Estimated by a model fitted to DFT

Within ML-estimated r2SCAN+rVV10, tetragonal WSi2 (101)/orthorhombic SrH2 (011) (remark: this method failed a lab check: work of separation) is found to have a work of separation of 1.3 J/m².